Properties predicted by machine learning for possibly hypothetical materials (not first-principles results)

Sn14Zr2Ho (No. 156) / ML-r2SCAN / intraband plasma energy at the r2SCAN level: 3.20 eV
Bi (R-3m), dilute Si solute / ML-r2SCAN+rVV10 / heat of solution ΔH_sol from the pure element: 1.23 eV
orthorhombic inverse perovskite Sr3SiO(100) / ML-r2SCAN / VBM depth below vacuum: 1.80 eV
SrBi6O4(PO4)4 (P-1) / ML-r2SCAN (remark: without LO-TO splitting) / maximum zone-center phonon frequency (no LO-TO splitting): 1079 cm^-1